1. RuFeYSi2 [#119]: ML-r2SCAN Drude plasma energy ħΩ_p 2.8 eV
2. K2HRhBr6 [#164]: ML-r2SCAN ion-clamped dielectric constant (r²SCAN) 3.7
3. GaPdHf [#187]: ML-PBEsol+SOC resistivity ρ at 300 K 39 μΩ·cm
4. Fm-3m ThSe(100) on Pnma YF3(111): ML-r2SCAN+rVV10 with HSE06 band edges (remark: this method failed a lab check) Ec − EF at the interface 2.3 eV
5. Tl(0001) on Li3PO4(010): ML-r2SCAN+rVV10 with HSE06 band edges Ec − EF at the interface 4.1 eV
6. Ni3Pt on amorphous ZrO2: ML-r2SCAN (remark: a learned potential made the glass; this method failed a lab check) WF_eff 4.6 eV
7. GaTeCl [#61]: ML-HSE06+D3 estimated E_gap 3.1 eV
8. NbRb3O [#2]: ML-r2SCAN+rVV10 incompressibility 10 GPa
9. SrZnCoP2O8 [#2], neutral O monovacancy (V_O), O-rich: ML-r2SCAN+U E_form 4.8 eV
10. Sc2Sr2O2S3 [#12]: ML-r2SCAN+rVV10 incompressibility 75 GPa
11. ZnLi2SiTe4 [#121], Zn monovacancy (V_Zn): ML-HSE06 (remark: further charges may be stable) (0/-1) thermodynamic transition level above the valence band edge 0.5 eV
12. orthorhombic Ir3Si4(100)/cubic MgAl2O4(100) interface, lattice match 2: ML-r2SCAN+rVV10 with HSE06 band edges (remark: this method failed a lab check) Ec − EF at the interface 2.9 eV